ML estimates for real and hypothetical materials (not calculations).

When MnScH7 (P21) is calculated with ML-r2SCAN+U (remark: without LO-TO splitting), the highest optical phonon frequency at Γ is 2006 cm⁻¹. We ran ML-r2SCAN+U on B2FeCrO6 (P21/c) (remark: without LO-TO splitting) and found that its highest optical phonon frequency at Γ is 1284 cm⁻¹. We ran ML-r2SCAN+rVV10 on In2GeO2N2 (Imma) (remark: without LO-TO splitting) and found that its highest optical phonon frequency at Γ is 745 cm⁻¹. When SrCeSe3 (Pnma) is calculated with ML-r2SCAN+rVV10 (remark: without LO-TO splitting), the highest optical phonon frequency at Γ is 222 cm⁻¹. When monoclinic Gd2MoO6 is calculated with ML-DFT-r2SCAN (remark: without LO-TO splitting), the highest optical phonon frequency at Γ is 871 cm⁻¹. We ran ML-r2SCAN+U on LiCrB2O4F2 (C2/c) (remark: without LO-TO splitting) and found that its highest optical phonon frequency at Γ is 1366 cm⁻¹. When Ag2HgSnS4 (Pm) is calculated with ML-r2SCAN+rVV10 (remark: without LO-TO splitting), the highest optical phonon frequency at Γ is 355 cm⁻¹. When CrYO3(OH) (Pmc21) is calculated with ML-r2SCAN+U (remark: without LO-TO splitting), the highest optical phonon frequency at Γ is 3365 cm⁻¹. When YSBr (Pmmn) is calculated with ML-r2SCAN+rVV10 (remark: without LO-TO splitting), the highest optical phonon frequency at Γ is 314 cm⁻¹. When Rb2NiO2 (I4/mmm) is calculated with ML-r2SCAN+U+rVV10 (remark: without LO-TO splitting), the highest optical phonon frequency at Γ is 852 cm⁻¹. When Li2ThF6 (P321) is calculated with ML-DFT-r2SCAN (remark: without LO-TO splitting), the highest optical phonon frequency at Γ is 529 cm⁻¹. When BaLaAuSeS2 (Cmcm) is calculated with ML-r2SCAN+rVV10 (remark: without LO-TO splitting), the highest optical phonon frequency at Γ is 261 cm⁻¹. We ran ML-DFT-r2SCAN on Ca2P2O7 (Pnma) (remark: without LO-TO splitting) and found that its highest optical phonon frequency at Γ is 1215 cm⁻¹. We ran ML-DFT-r2SCAN on Ba2Ca6Si4Sn3P14 (P-1) (remark: without LO-TO splitting) and found that its highest optical phonon frequency at Γ is 504 cm⁻¹. We ran ML-DFT-r2SCAN on Sc2GeO5 (C2/c) (remark: without LO-TO splitting) and found that its highest optical phonon frequency at Γ is 832 cm⁻¹. We ran ML-r2SCAN+rVV10 on Sb2O2ClF (Pc) (remark: without LO-TO splitting) and found that its highest optical phonon frequency at Γ is 711 cm⁻¹. When Cu12TeAs4Se8S7 (P1) is calculated with ML-DFT-r2SCAN (remark: without LO-TO splitting), the highest optical phonon frequency at Γ is 322 cm⁻¹. We ran ML-DFT-r2SCAN on Co3Rh5 (Cmmm) (remark: without LO-TO splitting) and found that its highest optical phonon frequency at Γ is 246 cm⁻¹. When Co15O28 (P-1) is calculated with ML-r2SCAN+U (remark: without LO-TO splitting), the highest optical phonon frequency at Γ is 714 cm⁻¹. We ran ML-DFT-r2SCAN on CaFe2Si2 (I4/mmm) (remark: without LO-TO splitting) and found that its highest optical phonon frequency at Γ is 371 cm⁻¹. We ran ML-r2SCAN+rVV10 on Fr2ZrI6 (Fm-3m) (remark: without LO-TO splitting) and found that its highest optical phonon frequency at Γ is 178 cm⁻¹. When SrCa3Ni4(SO4)8 (P213) is calculated with ML-r2SCAN+U+rVV10 (remark: without LO-TO splitting), the highest optical phonon frequency at Γ is 1263 cm⁻¹. When Mn2Ir (I4/mmm) is calculated with ML-DFT-r2SCAN (remark: without LO-TO splitting), the highest optical phonon frequency at Γ is 254 cm⁻¹. When ThNCl (thorium nitride chloride) (Pmmn) is calculated with ML-r2SCAN+rVV10 (remark: without LO-TO splitting), the highest optical phonon frequency at Γ is 615 cm⁻¹. When SrLa2Te4 (Cmcm) is calculated with ML-r2SCAN+rVV10 (remark: without LO-TO splitting), the highest optical phonon frequency at Γ is 163 cm⁻¹. We ran ML-DFT-r2SCAN on Cs4Li4PaO6 (R-3) (remark: without LO-TO splitting) and found that its highest optical phonon frequency at Γ is 648 cm⁻¹. When Ba5V2O10 (Cc) is calculated with ML-r2SCAN+U (remark: without LO-TO splitting), the highest optical phonon frequency at Γ is 863 cm⁻¹. We ran ML-r2SCAN+rVV10 on Ba3SrSn8S12 (P321) (remark: without LO-TO splitting) and found that its highest optical phonon frequency at Γ is 313 cm⁻¹. We ran ML-DFT-r2SCAN on Ruddlesden–Popper Rb2La2Ti3O10 (remark: without LO-TO splitting) and found that its highest optical phonon frequency at Γ is 840 cm⁻¹. When Mn2SeO6 (P-31m) is calculated with ML-r2SCAN+U+rVV10 (remark: without LO-TO splitting), the highest optical phonon frequency at Γ is 696 cm⁻¹. We ran ML-DFT-r2SCAN on Li2Tl2HgCdS4 (P-1) (remark: without LO-TO splitting) and found that its highest optical phonon frequency at Γ is 391 cm⁻¹. We ran ML-DFT-r2SCAN on Sc3O3N (P21/m) (remark: without LO-TO splitting) and found that its highest optical phonon frequency at Γ is 705 cm⁻¹.